Machine-learning estimates, not calculations

Pb(001) on top of ZnAl<sub>2</sub>O<sub>4</sub>(001) by ML-estimated r2SCAN+rVV10 (remark: this method failed a lab check: a work of adhesion's change between two substrates) → interfacial cleavage energy 0.4 J/m²
P4/mmm PdHg(101)/Fdd2 Ba<sub>3</sub>P<sub>4</sub>(010) by ML-estimated r2SCAN+rVV10 (remark: this method failed a lab check: work of separation) → work of separation (WoS) 1.1 J/m²
Pnma IrSi(011)/P6<sub>3</sub>mc GaN(11-20) by ML-estimated r2SCAN+rVV10 (remark: this method failed a lab check: work of separation) → work of separation (WoS) 2.2 J/m²
Fm-3m Pb(100)/C2/m NbAs<sub>2</sub>(001) by ML-estimated r2SCAN+rVV10 → work of separation (WoS) 1.5 J/m²